Formula, Space group, System, Functional, Remark, Result
YIn3(BO3)4, P321, "(21-31) surface, from the bulk band edges", ML-DFT-HSE06, -, IP 8.11 eV
triclinic Nb2MoO6(SO4)2, P-1, -, ML-DFT-HSE06, -, estimated Eg 3.41 eV
Fm-3m PtIn2(111) on P4/nmm CaHCl(001), -, -, ML-r2SCAN+rVV10 with HSE06 band edges, this method failed a lab check, barrier height ΦBn 1.71 eV
rhombohedral SrTa2O3(PO4)2, R-3c, -, ML-DFT-r2SCAN, -, "isotopically pure average lattice thermal conductivity at 300 K (r2SCAN, BTE) 1.78 W/m-K"
ZrHf2Pd9, Pmmn, -, ML-DFT-r2SCAN, -, plasma energy 3.11 eV
Sr0.5Pb0.5Zr0.75Ti0.25O3/PbZrO3 heterostructure grown on Sr0.5Pb0.5Hf0.5Sn0.5O3(001), -, -, an ML model of a dielectric-dependent hybrid+SOC, this method failed a lab check, barrier height for electrons going from Sr0.5Pb0.5Zr0.75Ti0.25O3 to PbZrO3 0.01 eV
4H SiC(11-20)/cubic PbTiO3(100), -, -, ML-r2SCAN+rVV10 with HSE06 band edges, -, barrier height for holes going from SiC to PbTiO3 1.45 eV
hexagonal AuI3 (auric iodide), P6_3/mcm, (10-10) surface plane, ML-RPBE, -, DFT-RPBE adsorption energy E_ads of H 0.50 eV
tetragonal CuGaS2 (copper thiogallate), I-42d, v_{Cu} center, ML-r2SCAN with HSE06 band edges, further charges may be stable, acceptor ionization energy (1-/0) 0.08 eV
Ti3Hf gate electrode on a-SiO2, -, -, ML-DFT-r2SCAN, a learned potential made the glass, unrelaxed Wad 3.49 J m-2
AlGaN2(10-10)–Hf2Ga interface, -, -, ML-DFT-r2SCAN, -, γ_int -0.68 J m-2
(001)-oriented triclinic AlTl3GaP3Pb3S14 surface, P-1, -, ML-r2SCAN+rVV10, -, IP 5.74 eV
amorphous As47Ge28Se25, -, -, ML-r2SCAN+D3, a learned potential made the glass, formation energy 0.00 eV atom⁻¹
Al76B18W6 glass, -, -, ML-DFT-r2SCAN, a learned potential made the glass, formation energy 0.11 eV atom⁻¹
monolayer HfS2 contacted by Ir(100), -, -, ML-r2SCAN+rVV10 with HSE06 band edges, this method failed a lab check, barrier height ΦBn 0.67 eV
Ag6Cu3F14, Cm, -, ML-r2SCAN+U, -, heat of formation -1.45 eV atom⁻¹
Y4GaS3, Pm-3m, -, ML-DFT-r2SCAN, -, heat of formation -1.92 eV atom⁻¹
amorphous Se71Si15Te14, -, -, ML-r2SCAN+rVV10, a learned potential made the glass, formation energy -0.13 eV atom⁻¹
AlHfBO5, P4/nmm, -, ML-DFT-r2SCAN, -, mh 1.75 m0
C2P, P-31m, "P migration by the vacancy mechanism, path: the easiest", ML-r2SCAN on a learned potential's paths, -, diffusion barrier 1.54 eV
amorphous Si0.84W0.09Ga0.07O2.055, -, -, ML-r2SCAN+rVV10, a learned potential made the glass, mass density 2.76 g/cm³
hexagonal Y6GaSn2, P-62m, -, ML-DFT-r2SCAN, -, modulus of rigidity 35.8 GPa
(211)-oriented tetragonal MgIn2SnAs4 surface, I-42m, -, ML-RPBE, -, surface energy 0.51 J m-2
amorphous Se64Ta25W11, -, -, ML-r2SCAN+rVV10, a learned potential made the glass, mass density 7.85 g/cm³
TbZn(111)/SrTiN2(001) interface, -, -, ML-r2SCAN+rVV10 with HSE06 band edges, this method failed a lab check; 4f levels left out, barrier height ΦBn 0.02 eV
orthorhombic Sr2SiO4 (distrontium silicate), Pnma, "neutral v_{Si} center, Si-rich limit", ML-DFT-r2SCAN, -, defect formation energy 13.42 eV
perovskite lanthanum rhodium oxide, -, F_{O} center, ML-r2SCAN with HSE06 band edges, further charges may be stable, (0/1+) donor level above the valence band 1.59 eV
(100)-oriented monoclinic CaMgCu2Bi2 surface, P2_1/m, -, ML-r2SCAN+rVV10, -, workfunction 3.09 eV
CsScBaBr6, P312, -, ML-r2SCAN+rVV10, -, estimated Eg 3.77 eV
rhombohedral In3AlO6, R-3, H_{i} center, "an ML model of the study of a defect (r2SCAN, against HSE06's band edges)", further charges may be stable, "E_form (mid-gap Fermi level, growth conditions favoring the defect) 0.06 eV"
hexagonal Hf (hafnium metal), P6_3/mmc, dilute S dopant, ML-DFT-r2SCAN, -, solution energy referenced to the solute's elemental chemical potential -0.46 eV
Mo(110) on Mg2SiO4(100) (olivine structure), -, -, ML-r2SCAN+rVV10, this method failed a lab check, interface separation energy 1.10 J m-2